Surrogate-model predictions

At the ML-estimated r2SCAN+rVV10 level, SrZrO3 (110) [Pm-3m] covered by Zr5Te6 (11-20) [P-3m1] (remark: this method failed a lab check: work of separation) shows an ideal work of separation of 1.67 J/m2.
At the ML-estimated r2SCAN+rVV10 level, BeS (110) [F-43m] covered by HfN (100) [Fm-3m] (remark: this method failed a lab check: work of separation) shows an ideal work of separation of 0.86 J/m2.
According to ML-estimated r2SCAN+rVV10, Cu (100) [Fm-3m] covered by AuSn4 (010) [Ccce] has an ideal work of separation of 2.09 J/m2.
According to ML-estimated r2SCAN+rVV10, RuO2 (110) [P42/mnm] covered by Ti3SiC2 (0001) [P63/mmc] has an ideal work of separation of 5.39 J/m2.
According to ML-estimated r2SCAN+rVV10, P6/mmm NbB2(11-20) on I4/mmm Hf3Te2(001) has an ideal work of separation of 0.76 J/m2.
According to ML-estimated r2SCAN+rVV10, BaTe (100) [Fm-3m] covered by MoB (001) [I41/amd] (remark: this method failed a lab check: work of separation) has an ideal work of separation of 0.91 J/m2.
According to ML-estimated r2SCAN+rVV10, Ag (111)/Sn-terminated 211 MAX-type Zr2SnC (0001) (remark: this method has passed no lab check, and failed one on pairs that react) has an ideal work of separation of 1.97 J/m2.
According to ML-estimated r2SCAN+rVV10, Sr3As4 (110) [Fdd2] covered by ThGe (100) [Fm-3m] (remark: this method failed a lab check: work of separation) has an ideal work of separation of 1.11 J/m2.
According to ML-estimated r2SCAN+rVV10, Ho2O2Se (0001) [P-3m1] covered by GaN (100) [F-43m] has an ideal work of separation of 1.91 J/m2.
At the ML-estimated r2SCAN+rVV10 level, Im-3m W(110) on Im-3m Cr(110) shows an ideal work of separation of 4.6 J/m2.
At the ML-estimated r2SCAN+rVV10 level, Co (0001)/B-terminated aluminium diboride-type NbB2 (0001) (remark: this method has passed no lab check, and failed one on pairs that react) shows an ideal work of separation of 4.7 J/m2.
According to ML-estimated r2SCAN+rVV10, Ca2Ge (100) [Pnma] covered by Yb (111) [Fm-3m] (remark: this method failed a lab check: work of separation) has an ideal work of separation of 1.06 J/m2.
According to ML-estimated r2SCAN+rVV10, P21/m Ir4Si5(001) on P63/mmc MoTe2(0001) (remark: this method failed a lab check: work of separation) has an ideal work of separation of 1.19 J/m2.
At the ML-estimated r2SCAN+rVV10 level, TiAl3 (001) [I4/mmm] covered by LaRh (010) [Cmcm] shows an ideal work of separation of 2.36 J/m2.
At the ML-estimated r2SCAN+rVV10 level, P42/mnm TaO2(110) on Fm-3m CaS(100) (remark: this method failed a lab check: work of separation) shows an ideal work of separation of 0.98 J/m2.
At the ML-estimated r2SCAN+rVV10 level, Cu2ZnSnSe4 (100) [I-4] covered by Ti3InN (100) [Pm-3m] (remark: this method failed a lab check: work of separation) shows an ideal work of separation of 2.6 J/m2.
At the ML-estimated r2SCAN+rVV10 level, ZrCl2 (0001) [R3m] covered by CdS (100) [F-43m] shows an ideal work of separation of 0.27 J/m2.
At the ML-estimated r2SCAN+rVV10 level, I4/mcm TiSb2(112) on Pm-3m ScRh3(111) shows an ideal work of separation of 3.25 J/m2.
At the ML-estimated r2SCAN+rVV10 level, Hf2S (10-10) [P63/mmc] covered by CoSn (0001) [P6/mmm] shows an ideal work of separation of 3.05 J/m2.
According to ML-estimated r2SCAN+rVV10, P63/mcm Sc5Si3(10-10) on I4/mmm Gd2BiO2(103) has an ideal work of separation of 2.36 J/m2.
At the ML-estimated r2SCAN+rVV10 level, P (010) [Cmce] covered by SrRuO3 (100) [Pnma] (remark: this method failed a lab check: work of separation) shows an ideal work of separation of 0.84 J/m2.
At the ML-estimated r2SCAN+rVV10 level, Fm-3m HfO2(111) on P4/nmm BaHCl(001) shows an ideal work of separation of 0.57 J/m2.
At the ML-estimated r2SCAN+rVV10 level, P21/m HfSe3(001) on I-42d CuGaS2(110) shows an ideal work of separation of 0.39 J/m2.
At the ML-estimated r2SCAN+rVV10 level, PmPo (100) [Fm-3m] covered by MoP2 (010) [Cmc21] shows an ideal work of separation of 1.38 J/m2.